Rough figures, taken from calculations and perturbed at random

Crystal, Case, Functional, Result
monoclinic HfO2, complex of substitutional Al on the Hf sublattice and substitutional N on the O sublattice, approximate HSE06, pair binding energy at total charge -2 -0.42 eV
α-Al2O3, hafnium substituting for aluminum next to zinc at an aluminum site, approximate HSE06, energy released by the reaction Hf_Al(+1) + Zn_Al(0) → Hf_Al–Zn_Al(+1) 0.26 eV